Surrogate-model predictions

[ML-DFT-HSE06] corundum Al₂O₃, silicon diffusing interstitially, charge state +2: migration barrier = 2.64 eV
[ML-estimated DFT-HSE06] zincblende GaAs, fluorine–carbon defect pair (F_As–C_As) (remark: shallow levels aren't counted): charge-state transition level (+/0) referenced to the VBM = 0.96 eV